Calculated results with some random noise added

approximate HSE06 predicts that a defect pair of In substituting for Hf and a Li interstitial defect in monoclinic HfO$_2$ has a complex binding energy (positive if bound) for (In$_\text{Hf}$–Li$_\text{i}$)$^{0}$ formed from In$_\text{Hf}^{-1}$ + Li$_\text{i}^{+1}$ of 0.28 eV.

approximate HSE06 gives a defect pair of Ga substituting for Al and interstitial O in alpha-Al$_2$O$_3$ (remark: some electrons of Ga_Al–O_i(-4) may be the host's own; Ga_Al–O_i(-4) may not be converged; some electrons of Ga_Al(-2) may be the host's own) a complex binding energy (positive if bound) for (Ga$_\text{Al}$–O$_\text{i}$)$^{-4}$ formed from Ga$_\text{Al}^{-2}$ + O$_\text{i}^{-2}$ of 0.12 eV.